compound; space group; functional; resistivity times mean free path along worst axis [×10⁻¹⁶ Ω m²]
intermetallic GdCu9Al4; I4/mcm; ML-r²SCAN; 18.6
intermetallic Sr2Pd4ZnSn3; P-4m2; ML-r²SCAN; 24.7
intermetallic ScSrZn4; P6/mmm; ML-r²SCAN; 33.4
intermetallic Mg3ZrPt4; C2/m; ML-r²SCAN; 22.0